crystal	symmetry	functional	ε<sub>s</sub>
Ca2IF3	I4/mmm	ML-r2SCAN+U and HSE06	9
AgCoPO<sub>4</sub>	Imm2	ML-r2SCAN+U and HSE06	9
Tm<sub>4</sub>Sc<sub>2</sub>Se<sub>9</sub>	P-6	ML-DFT-r2SCAN	20
Sr2Sc3IO6	F-43m	ML-DFT-r2SCAN	17
Cs<sub>2</sub>RbNbO<sub>4</sub>	R-3	ML-PBE0	8
RaMg<sub>2</sub>V<sub>2</sub>O<sub>8</sub>	P1	ML-r2SCAN and HSE06	10
CaLu2O4	P2/m	ML-DFT-HSE06	16
Ra<sub>4</sub>HfSi<sub>3</sub>O<sub>12</sub>	R3m	ML-DFT-r2SCAN	14
KNaSi2PF13	Pnma	ML-r2SCAN+rVV10 and HSE06	5.1
Dy<sub>2</sub>O<sub>2</sub>(CN<sub>2</sub>)	P-3m1	ML-DFT-r2SCAN	11
Tl<sub>4</sub>Cu<sub>6</sub>Mo<sub>4</sub>O<sub>23</sub>	P2<sub>1</sub>3	ML-DFT-r2SCAN	14
Sn<sub>2</sub>V<sub>2</sub>O<sub>7</sub>	P-1	ML-r2SCAN+U and HSE06	16